Ca₃TiS₅ (space group I4/mcm)
functional: ML-r2SCAN and r2SCAN+rVV10
electronic dielectric constant: 6.00

SrCaMgAs₂ (space group Cmc2₁)
functional: ML-HSE06
electronic dielectric constant: 7.58

K4ZnBi2 (space group R-3m)
functional: ML-r2SCAN
electronic dielectric constant: 5.55

Sr₂ZrTiSi₂O₁₀ (space group R3̄c)
functional: ML-r2SCAN
electronic dielectric constant: 3.68

TlYCdTe₃ (space group Cmcm)
functional: ML-r2SCAN
electronic dielectric constant: 8.8

MnFe₂TeO₈ (space group Cmmm)
functional: ML-r2SCAN+U and HSE06
electronic dielectric constant: 5.79

NaCaH3 (space group Pm-3m)
functional: ML-HSE06
electronic dielectric constant: 3.13

Zr2TiGeO8 (space group I41/a)
functional: ML-r2SCAN
electronic dielectric constant: 5.11

In₃Ga₇Co₂F₂₂ (space group P2₁/c)
functional: ML-r2SCAN+U and HSE06
electronic dielectric constant: 2.87

Na₃ZnNiHgO₆ (space group I4̄)
functional: ML-r2SCAN and HSE06
electronic dielectric constant: 4.44

YScW₃N₈ (space group Cm)
functional: ML-HSE06
electronic dielectric constant: 7.09

InMo₃Tc₃Se₈ (space group R3)
functional: ML-HSE06, on the structure from r2SCAN+rVV10
high-frequency dielectric constant (HSE06): 15.8